Machine-learning estimates, not calculations

With ML-r2SCAN, we obtain for Mo_Si–V_Si pair in charge state 0 in SiC in F-43m (3C) a migration barrier of 5.04 eV. Calculations on diffusing Pd interstitials, q = +1 in BN in P63/mmc (hexagonal) with ML-predicted r2SCAN yield a hopping barrier for long-range diffusion of 0.21 eV. Calculations on Mo on interstitial sites, q = +1 in α-Al2O3 with ML-predicted r2SCAN yield a hopping barrier for long-range diffusion of 2.99 eV. Calculations on Ge migration by the interstitial mechanism in AlN in P63mc (wurtzite, charge +2) with ML-estimated r2SCAN yield a migration barrier of 1.19 eV. With surrogate HSE06, we obtain for Mn on interstitial sites carrying total charge +1 in ZrO2 in P42/nmc (tetragonal) a diffusion barrier of 1.55 eV. Calculations on Mn(i)^+1 in quartz-type GeO2 with ML-r2SCAN yield a long-range migration barrier of 0.36 eV. With ML-r2SCAN, we obtain for Cr(i)^+2 in ZnTe in F-43m (zinc-blende) an energy barrier for diffusion (excluding formation) of 0.74 eV. Calculations on Cr atom at an interstitial site [+2] in C in Fd-3m (diamond-cubic) with ML-predicted r2SCAN yield a hopping barrier for long-range diffusion of 2.44 eV.